Estimates, from a fitted model

Each compound, then its ML-estimated T_m [K]
Rb2LaCl5: 950
Be1 Si1: 1201
Ba1 O5 Pt1 Ti1: 1715
Ir3 Lu1: 2399
Al1 Co1 Er3 S7: 1635
Co2 In1 La6: 916
Al6 Se14 Sr3 Zr1: 1377
Cl1 Cu3 Se3 Te1: 813
Br2 N1 Sb1: 427
F6 Nd1 Rb3: 1257
Br14 Ge3 S2 Sb2: 460
Pr1 Sn2 [Cmcm, no. 63]: 1422
Ag2HgSiS4: 1131
P3 Pd2: 1136
Sr6Al7In3As8P6: 1492
B50P2: 2207